Neural-network predictions for possibly hypothetical materials (not calculations):

formula & symmetry & system & method & isotopically pure lattice thermal conductivity [W/(m K)] \\
\hline
AcBeGeH & P3m1 & evaluated at temperature T = 300 K & ML-r2SCAN meta-GGA & 12.1 \\